Formula & Space group & Case & Functional & E_f [eV] \\
\hline
Fe6AlGe & Cmmm & neutral Ge vacancy, Ge-rich & ML-r2SCAN meta-GGA & 2.24 \\
NiNb₅Ge₆ & C2/m, No. 12 & neutral germanium vacancy, Ge-rich & ML-r2SCAN meta-GGA & 1.40 \\
Y₄CuIr₅ & P4/mmm, No. 123 & neutral yttrium vacancy, Y-rich & ML-r2SCAN meta-GGA & 3.97 \\
ordered Mg₀.₁₂₅Zn₀.₈₇₅Se & F4̄3m, No. 216 & neutral selenium vacancy, Se-rich & ML-r2SCAN meta-GGA & 3.91 \\